Machine-learning estimates, not calculations

- m-hafnium oxide, complex of tin incorporated on the hafnium sublattice and a nickel interstitial defect: ML-predicted HSE (remark: shallow levels aren't counted) transition level above valence band (+1/0) 3.14 eV